Estimates from a network trained on simulations for real and hypothetical materials (not calculations):

formula; symmetry; case; theory; remark; result
Sr3Ga3SbSi2O14; P321; magnesium interstitial defect; an ML model of the study of a defect (r2SCAN, against HSE06's band edges, with one trapped carrier's self-interaction removed); further charges may be stable; defect formation energy for a midgap Fermi level, minimized over the allowed atomic chemical potentials 1.74 eV
GeSi3; P-4m2; phosphorus dopant on a germanium site, at the chemical potential limit most favorable to the defect; ML-r2SCAN with HSE06 band edges; further charges may be stable; formation energy with the Fermi level at midgap 0.28 eV
Rb4SrU3S12; Im-3m; La on Rb's site, in the growth that favours it most; ML-r2SCAN with HSE06 band edges; further charges may be stable; formation energy with the Fermi level at midgap 0.18 eV
Ca3AsCl3; Pm-3m; hydrogen interstitial defect, at the chemical potential limit most favorable to the defect; ML-r2SCAN+rVV10 with HSE06 band edges; further charges may be stable; formation energy with the Fermi level at midgap 1.61 eV
Ta3SnO8; P2; tin-on-tantalum antisite defect, at the chemical potential limit most favorable to the defect; ML-r2SCAN with HSE06 band edges; further charges may be stable; formation energy with the Fermi level at midgap 0.38 eV
Ag4HgGe2S7; Cc; arsenic dopant on a sulfur site, at the chemical potential limit most favorable to the defect; ML-r2SCAN with HSE06 band edges; further charges may be stable; formation energy with the Fermi level at midgap 0.88 eV
LuNbO4; I41/a; C on O's site, in the growth that favours it most; ML-r2SCAN with HSE06 band edges; further charges may be stable; formation energy with the Fermi level at midgap 3.48 eV
SrCa(CO3)2; Pmc21; F on O's site, in the growth that favours it most; ML-r2SCAN with HSE06 band edges; further charges may be stable; formation energy with the Fermi level at midgap 2.33 eV
Sr6ZrO8; Fm-3m; interstitial H; an ML model of the study of a defect (r2SCAN, against HSE06's band edges); further charges may be stable; defect formation energy for a midgap Fermi level, minimized over the allowed atomic chemical potentials 0.47 eV
LiSrPbReO6; R3; molybdenum dopant on a rhenium site; an ML model of the study of a defect (r2SCAN, against HSE06's band edges); further charges may be stable; defect formation energy for a midgap Fermi level, minimized over the allowed atomic chemical potentials 0.13 eV
Rb4Ba2Mg5Bi3Sb3; Cmm2; antimony-on-bismuth antisite defect, at the chemical potential limit most favorable to the defect; ML-r2SCAN+rVV10 with HSE06 band edges; further charges may be stable; formation energy with the Fermi level at midgap -0.09 eV
CaZn2As2; P-3m1; lithium dopant on a calcium site, at the chemical potential limit most favorable to the defect; ML-r2SCAN with HSE06 band edges; further charges may be stable; formation energy with the Fermi level at midgap -0.40 eV
CdZn3Te4; P-43m; lithium dopant on a cadmium site, at the chemical potential limit most favorable to the defect; ML-r2SCAN+rVV10 with HSE06 band edges; further charges may be stable; formation energy with the Fermi level at midgap -0.12 eV
Ge2ON2; Cm; fluorine dopant on an oxygen site, at the chemical potential limit most favorable to the defect; ML-r2SCAN with HSE06 band edges; further charges may be stable; formation energy with the Fermi level at midgap 0.59 eV
Ag2BeSiSe4; Pmn21; vacant silicon site, at the chemical potential limit most favorable to the defect; ML-r2SCAN with HSE06 band edges; further charges may be stable; formation energy with the Fermi level at midgap 1.71 eV
CuInSe2; I-42d; hydrogen interstitial defect; an ML model of the study of a defect (r2SCAN, against HSE06's band edges); further charges may be stable; defect formation energy for a midgap Fermi level, minimized over the allowed atomic chemical potentials 1.47 eV